BaB2C2 [I4/mcm, No. 140], native boron interstitial, in the growth that favours it most / ML-r2SCAN with HSE06 band edges (remark: further charges may be stable) / defect formation energy at mid-gap 2.36 eV
strontium tin oxide (Sr4Sn4O11) [P1, No. 1], hydrogen in an interstitial position / an ML model of the study of a defect (r2SCAN, against HSE06's band edges) (remark: further charges may be stable) / energy of formation of the defect with the Fermi energy at the gap centre, in the growth limit that favours it 0.83 eV
cobalt monophosphide [P2_13, No. 198], oxygen in an interstitial position / an ML model of the study of a defect (r2SCAN, against HSE06's band edges) (remark: further charges may be stable) / energy of formation of the defect with the Fermi energy at the gap centre, in the growth limit that favours it 2.79 eV
calcium tin oxide (Ca3SnO) [Pm-3m, No. 221], beryllium in an interstitial position / an ML model of the study of a defect (r2SCAN, against HSE06's band edges) (remark: further charges may be stable) / energy of formation of the defect with the Fermi energy at the gap centre, in the growth limit that favours it 3.43 eV
GaAlSb2 [P-4m2], interstitial H, in the growth that favours it most / ML-r2SCAN+rVV10 with HSE06 band edges (remark: further charges may be stable) / defect formation energy at mid-gap 1.83 eV
TbAs3S6 [P2_1/m, No. 11], carbon in an interstitial position / an ML model of the study of a defect (r2SCAN+rVV10, against HSE06's band edges) (remark: further charges may be stable) / energy of formation of the defect with the Fermi energy at the gap centre, in the growth limit that favours it 2.49 eV
LiReO4 [I41/a], Mg on Li's site / an ML model of the study of a defect (r2SCAN, against HSE06's band edges, with one trapped carrier's self-interaction removed) (remark: further charges may be stable) / energy of formation of the defect with the Fermi energy at the gap centre, in the growth limit that favours it -0.39 eV
calcium zirconium oxide (Ca6ZrO8) [Fm-3m, No. 225], fluorine-for-oxygen substitution, in the growth that favours it most / ML-r2SCAN with HSE06 band edges (remark: further charges may be stable) / defect formation energy at mid-gap -1.04 eV
intermetallic Hf2RuPdBi2 [I-42d, No. 122], vanadium-for-bismuth substitution, in the growth that favours it most / ML-r2SCAN with HSE06 band edges (remark: further charges may be stable) / defect formation energy at mid-gap 2.40 eV
K2InGaO4 [P-3], Co on In's site, in the growth that favours it most / ML-r2SCAN with HSE06 band edges (remark: further charges may be stable) / defect formation energy at mid-gap 0.35 eV
magnesium beryllium sulfide (MgBeS2) [I-42d, No. 122], cobalt-for-magnesium substitution, in the growth that favours it most / ML-r2SCAN with HSE06 band edges (remark: further charges may be stable) / defect formation energy at mid-gap 0.16 eV
AgAl3As2Se2 [P-4m2, No. 115], arsenic-on-aluminum antisite defect, in the growth that favours it most / ML-r2SCAN+rVV10 with HSE06 band edges (remark: further charges may be stable) / defect formation energy at mid-gap 1.50 eV
Ga5As3S3 [Pna2_1, No. 33], molybdenum-for-arsenic substitution / an ML model of the study of a defect (r2SCAN+rVV10, against HSE06's band edges, with one trapped carrier's self-interaction removed) (remark: further charges may be stable) / energy of formation of the defect with the Fermi energy at the gap centre, in the growth limit that favours it 3.01 eV
strontium aluminum telluride (SrAl2Te4) [Fddd, No. 70], aluminum-on-strontium antisite defect, in the growth that favours it most / ML-r2SCAN+rVV10 with HSE06 band edges (remark: further charges may be stable) / defect formation energy at mid-gap 1.56 eV
As4S4 [P21/c], N on S's site / an ML model of the study of a defect (r2SCAN+rVV10, against HSE06's band edges) (remark: further charges may be stable) / energy of formation of the defect with the Fermi energy at the gap centre, in the growth limit that favours it 2.48 eV
ordered AlSb0.75As0.25 [P-43m, No. 215], gold-for-aluminum substitution / an ML model of the study of a defect (r2SCAN+rVV10, against HSE06's band edges) (remark: further charges may be stable) / energy of formation of the defect with the Fermi energy at the gap centre, in the growth limit that favours it 1.83 eV
Ag2SiS3 [Cc, No. 9], silver-on-silicon antisite defect, in the growth that favours it most / ML-r2SCAN with HSE06 band edges (remark: further charges may be stable) / defect formation energy at mid-gap 1.13 eV
zirconium oxide [P2_1/c, No. 14], native oxygen interstitial, in the growth that favours it most / ML-r2SCAN with HSE06 band edges (remark: further charges may be stable) / defect formation energy at mid-gap 2.11 eV
ordered ZnSnSb0.5P1.5 [C2, No. 5], nickel in an interstitial position / an ML model of the study of a defect (r2SCAN+rVV10, against HSE06's band edges) (remark: further charges may be stable) / energy of formation of the defect with the Fermi energy at the gap centre, in the growth limit that favours it 1.82 eV
titanium pyroarsenate [C2/c, No. 15], terbium-for-titanium substitution, in the growth that favours it most / ML-r2SCAN with HSE06 band edges (remark: further charges may be stable) / defect formation energy at mid-gap 2.49 eV
K4BeP14 [P1], interstitial Cl / an ML model of the study of a defect (r2SCAN, against HSE06's band edges) (remark: further charges may be stable) / energy of formation of the defect with the Fermi energy at the gap centre, in the growth limit that favours it 1.38 eV
HoTaO4 [C2/c], Ho on Ta's site, in the growth that favours it most / ML-r2SCAN with HSE06 band edges (remark: further charges may be stable) / defect formation energy at mid-gap 0.11 eV
ordered Ba2.25Ca0.75AsSe3S9 [P4/mmm, No. 123], barium-site vacancy, in the growth that favours it most / ML-r2SCAN+rVV10 with HSE06 band edges (remark: further charges may be stable) / defect formation energy at mid-gap 0.98 eV
Ge(TeO3)2 [P21/c], F on O's site, in the growth that favours it most / ML-r2SCAN with HSE06 band edges (remark: further charges may be stable) / defect formation energy at mid-gap 0.69 eV